formula; symmetry; method; remark; result
cubic CoSi2(110)/cubic CdTe(110); -; ML-r2SCAN+rVV10; this method failed a lab check; work of separation 1.02 J/m²
Zr2PtCu; Amm2; ML-r2SCAN; -; E_f -0.66 eV atom⁻¹